Calculated results with some random noise added

Calculations on the complex formed by substitutional sulfur and substitutional sulfur (S<sub>Si</sub>–S<sub>Si</sub>) in c-Si with approximate HSE06 yield a pairing energy ((S<sub>Si</sub>–S<sub>Si</sub>)<sup>+</sup> formed from S<sub>Si</sub><sup>0</sup> + S<sub>Si</sub><sup>+</sup>, energy cost of separating the pair) of 2.61 eV. With approximate HSE06, we obtain for the complex formed by a vacant hafnium site and lithium at an interstitial site (Va<sub>Hf</sub>–Li<sub>i</sub>) in monoclinic HfO<sub>2</sub> in P2<sub>1</sub>/c (remark: the host may rearrange around v_Hf–Li_i(+2); a lower state of v_Hf–Li_i(+2) may be missing; v_Hf(+1) can rearrange into a lower defect; the host may rearrange around v_Hf(+1); a lower state of v_Hf(+1) may be missing) a pairing energy (Fermi level at the host's own trapped hole's level, energy cost of separating the pair) of 1.66 eV.